{"formula": "Sr2FeGe2O7", "sg": "P-421m", "xc": "ML-r²SCAN+U and HSE06", "electronic dielectric constant": 3.0}
{"formula": "CsAuUS3", "sg": "Cmcm", "xc": "ML-DFT-HSE06", "electronic dielectric constant": 5.6}
{"formula": "vacancy-ordered double perovskite Cs2TiCl6", "xc": "ML-r²SCAN and r²SCAN+rVV10", "electronic dielectric constant": 3.2}
{"formula": "Pb3SnBr8", "sg": "R-3m", "xc": "ML-DFT-r2SCAN", "electronic dielectric constant": 4.6}
{"formula": "AgB2S4O16", "sg": "P2/m", "xc": "ML-DFT-HSE06", "electronic dielectric constant": 2.7}
{"formula": "Al2Co3Ni2Ge2O10", "sg": "P1", "xc": "ML-DFT-r2SCAN", "electronic dielectric constant": 5.2}
{"formula": "CsCu2Sc3Te6", "sg": "C2/m", "xc": "ML-HSE06, on the structure from r²SCAN+rVV10", "HSE06 electronic dielectric constant": 9}
{"formula": "Be2Al3BSe8", "sg": "P-4", "xc": "ML-HSE06, on the structure from r²SCAN", "HSE06 electronic dielectric constant": 5.7}